Properties predicted by machine learning for known or invented materials

[ML-r2SCAN+rVV10 with HSE06 band edges] Au2O3(010) (Fdd2) deposited on SiGe(110) (F-43m): E_v(Au2O3) - E_v(SiGe) = -1.34 eV